Values estimated by a neural network for possibly hypothetical materials (not calculations).

[ML-r²SCAN+rVV10] ErPS4 (I4_1/acd): hole mass = 1.67 m_e
[ML-r²SCAN+rVV10] a-Si0.55Y0.2Ge0.18Mg0.07O1.354N0.318 (remark: a learned potential made the glass): Young's modulus = 99 GPa